Estimates, from a fitted model

Columns: ML-estimated total thermal conductivity [W/(m K)]; ML-estimated formation enthalpy [eV/atom]; ML-estimated elastic modulus [gigapascals]; ML-estimated average volume per atom [Å³]
GaGeTe₃: 1.04, -0.27, 41.0, 29.8
AgFeSeO (P4/nmm): 2.73, -0.68, 48.0, 18.42
GdLu₂Br₀.₇F₀.₃O₄: 2.33, -3.70, 136, 15.62
BaSc2Se4: 1.54, -2.07, 78, 25.7
Ca2Mg(BiO3)2: 1.71, -2.31, 103, 14.78
Ca₃Zn₃Ge₃P₈: 2.98, -0.61, 97, 20.7
ZnAgAs: 1.57, -0.13, 77, 18.55
AlS (aluminum monosulfide): 11.6, -1.22, 53, 20.9
MgSiN₂Na₀.₀₀₂Yb₀.₀₁₈O₀.₀₃: 18.7, -1.42, 269, 10.74
Sr4GdNd3O10: 1.15, -3.44, 139, 16.33
LaSeSO: 2.24, -2.20, 69, 21.6
Ge₃NiSr₄: 1.50, -0.64, 64, 28.0
LiClO₃ (lithium chlorate): 1.71, -0.78, 38.6, 12.67
BaSnTe₃ (P6₃cm): 0.429, -0.94, 31.0, 36.8
K7Co4Te8: 1.19, -0.75, 22.3, 33.8
Zn₂SnS₄: 2.23, -0.79, 59, 22.3
LiSeH: 3.58, -0.73, 21.3, 17.91
Li₂SmScCl₈: 1.06, -2.37, 31.0, 23.6
TlDySe₂: 1.07, -1.51, 60, 28.5
Ca₀.₉₆Mg₀.₀₄RuO₃: 4.50, -2.08, 181, 11.24
ZrH₄: 14.0, -0.33, 126, 7.82
CuLiSe: 2.00, -0.80, 75, 16.35
Na3Tl5B2Se9: 0.375, -0.52, 21.0, 26.4
Zn₆Cd₂Ga₆Se₁₇: 2.39, -0.78, 63, 24.1